Estimates for ideal, clean interfaces

formula & functional & remark & work of separation per unit area [J/m²] \\
\hline
Pnma Cr3C(001) on Pmc21 ScAlN2(110) [wurtzite (10-10)] & surrogate r2SCAN+rVV10 & this method failed a lab check: work of separation & 3.7 \\